Machine-learning estimates, not calculations

Within surrogate r2SCAN+rVV10, silver chloride (100) covered by magnesium oxide (100) is found to have a work of separation of 0.5 J/m². Within surrogate r2SCAN+rVV10, ilmenite-type calcium stannate (0001) covered by NbIr₃ (111) (remark: this method failed a lab check: work of separation) is found to have a work of separation of 1.03 J/m². Mn₂Au (110) covered by scandium monogermanide (001) was studied in surrogate r2SCAN+rVV10, where its work of separation equals 2.13 J/m². Within surrogate r2SCAN+rVV10, LiAlGe (110) covered by lanthanum monosulfide (100) (remark: this method failed a lab check: work of separation) is found to have a work of separation of 1.16 J/m². Within surrogate r2SCAN+rVV10, PdGa (110) covered by triiron silicide (110) is found to have a work of separation of 2.94 J/m². Pbam Y4C5(100) on R-3m RbHoSe2(0001) was studied in surrogate r2SCAN+rVV10 (remark: this method failed a lab check: work of separation), where its work of separation equals 0.39 J/m². Within surrogate r2SCAN+rVV10, sodium tetrafluoroaluminate (010) covered by lanthanum dihydride (111) (remark: this method failed a lab check: work of separation) is found to have a work of separation of 0.41 J/m². Within surrogate r2SCAN+rVV10, F-43m BAs(100) on Pmn21 AgCd2GaS4(100) is found to have a work of separation of 1.29 J/m². Within surrogate r2SCAN+rVV10, BaAu₂P₄ (001) covered by osmium (101̄0) (remark: this method failed a lab check: work of separation) is found to have a work of separation of 3.43 J/m². chromium (100) covered by platinum monogermanide (001) was studied in surrogate r2SCAN+rVV10, where its work of separation equals 3.14 J/m². TmNiSb (110) covered by calcium fluoride (110) was studied in surrogate r2SCAN+rVV10, where its work of separation equals 0.9 J/m². tetrairon nitride (100) covered by copper (111) was studied in surrogate r2SCAN+rVV10, where its work of separation equals 3.55 J/m². Within surrogate r2SCAN+rVV10, BaNb₄O₆ (001) covered by titanium trialuminide (001) is found to have a work of separation of 1.96 J/m². Nb₃Al₂C (110) covered by TmAu (110) was studied in surrogate r2SCAN+rVV10, where its work of separation equals 2.96 J/m². NaInSe₂ (101̄1) covered by palladium ditelluride (0001) was studied in surrogate r2SCAN+rVV10 (remark: this method failed a lab check: work of separation), where its work of separation equals 0.31 J/m². Within surrogate r2SCAN+rVV10, AuSn₄ (010) covered by vanadium monoboride (010) is found to have a work of separation of 3.28 J/m².